Surrogate-model predictions for materials that may not exist (not first-principles results):

When amorphous SiO$_2$-B$_2$O$_3$-CaO-Al$_2$O$_3$ (molar ratio 59.5:11.3:21.4:7.7) is calculated with ML-r2SCAN+rVV10 (remark: a learned potential made the glass), the mass density is 2.45 g/cm3. We ran ML-r2SCAN+rVV10 on amorphous ZnO-MgO-HfO$_2$ (molar ratio 49:33:18) (remark: a learned potential made the glass) and found that its mass density is 5.77 g/cm3. When amorphous Sc41Ni33B20Pb6 oxide is calculated with ML-r2SCAN+rVV10 (remark: a learned potential made the glass), the mass density is 4.41 g/cm3. When amorphous Ta$_2$O$_5$-Al$_2$O$_3$-TiO$_2$ (molar ratio 41.1:37.5:21.4) is calculated with ML-r2SCAN+rVV10 (remark: a learned potential made the glass), the mass density is 5.83 g/cm3. We ran ML-r2SCAN+rVV10 on amorphous Hf76Zr15Ba9 oxide (remark: a learned potential made the glass) and found that its mass density is 8.39 g/cm3. We ran ML-r2SCAN+rVV10 on amorphous Al$_2$O$_3$-WO$_3$-In$_2$O$_3$ (molar ratio 66.4:27.6:6) (remark: a learned potential made the glass) and found that its mass density is 4.38 g/cm3. We ran ML-r2SCAN+rVV10 on amorphous Al$_{0.69}$Ti$_{0.31}$O$_{1.1}$N$_{0.37}$ (remark: a learned potential made the glass) and found that its mass density is 3.47 g/cm3. We ran ML-r2SCAN+rVV10 on amorphous Se$_{58}$S$_{33}$Sb$_9$ (remark: a learned potential made the glass) and found that its mass density is 3.75 g/cm3. We ran ML-r2SCAN+rVV10 on amorphous TiO$_2$-HfO$_2$-Bi$_2$O$_3$ (molar ratio 51.7:36:12.4) (remark: a learned potential made the glass) and found that its mass density is 7.01 g/cm3. When Fe$_{71}$P$_{21}$Ti$_8$ glass is calculated with ML-DFT-r2SCAN (remark: a learned potential made the glass), the mass density is 6.82 g/cm3. When Co$_{75}$B$_{19}$Cr$_6$ glass is calculated with ML-DFT-r2SCAN (remark: a learned potential made the glass), the mass density is 8.25 g/cm3. When amorphous La93Hf6Zr1 oxide is calculated with ML-r2SCAN+rVV10 (remark: a learned potential made the glass), the mass density is 6.40 g/cm3. When amorphous Ba22Te26Se52 is calculated with ML-r2SCAN+rVV10 (remark: a learned potential made the glass), the mass density is 5.17 g/cm3. When amorphous SnO$_2$-ZnO-SiO$_2$-GeO$_2$ (molar ratio 35:25:23:17) is calculated with ML-r2SCAN+rVV10 (remark: a learned potential made the glass), the mass density is 4.93 g/cm3. We ran ML-DFT-r2SCAN on Co$_{69}$B$_{19}$Sc$_{12}$ glass (remark: a learned potential made the glass) and found that its mass density is 7.26 g/cm3. When amorphous Ge$_{29}$Se$_{28}$As$_{25}$Te$_{18}$ is calculated with ML-r2SCAN+rVV10 (remark: a learned potential made the glass), the mass density is 4.82 g/cm3.